Estimates from a network trained on simulations for real and hypothetical materials.

Formula	Symmetry	Case	Functional	Remark	Result
BaNdSc3O7	Cmm2	-	ML-r2SCAN, quasi-harmonic to first order	-	r²SCAN orientation-averaged coefficient of linear thermal expansion at 300 K 9 ppm/K
Co4Ni3Cu	P-1	-	ML-r²SCAN	-	estimated band gap E_g 0.0 eV
lithium selenide (Li2Se)	Fm-3m	-	ML-r²SCAN	-	hole effective mass m_p* 1.0 mₑ
Y3AgSiS7	P63	-	ML-r²SCAN	without LO-TO splitting	highest phonon wavenumber at q = 0 (without LO–TO splitting) 555 cm⁻¹
barium scandium telluride (BaSc2Te4)	Pnma	F on the Te site	ML-r2SCAN+rVV10 with HSE06 band edges	further charges may be stable	trap level E_t − E_v (1+/0) 1.0 eV
Ca3GeTe4	P4/mmm	-	ML-HSE	-	electronic part of the relative permittivity (ε_el) 11
niobium rhodium silver antimonide (NbRh3AgSb3)	R3	(11-20)-oriented surface	ML-r2SCAN+rVV10	-	surface formation energy 1.4 J m⁻²
ErAu3Sb2	Immm	-	ML-r²SCAN	-	Drude plasma frequency 3.5 eV
a-(In2O3)0.307(ZnO)0.248(SnO2)0.222(HfO2)0.222	-	-	ML-r²SCAN	a learned potential made the glass	static dielectric constant ε_0 16
a-La0.72Y0.28O1.27N0.16	-	-	ML-r2SCAN+rVV10	a learned potential made the glass	formation energy per atom (E_form) -3.4 eV atom⁻¹
amorphous 65.8SnO₂·20.8Ga₂O₃·13.4Al₂O₃	-	-	ML-r2SCAN+rVV10	a learned potential made the glass	E 137 GPa
P-3m1 SrMg2N2(0001) on Fm-3m Cu(100)	-	-	ML-r2SCAN+rVV10	this method failed a lab check	ideal work of separation 1.7 J m⁻²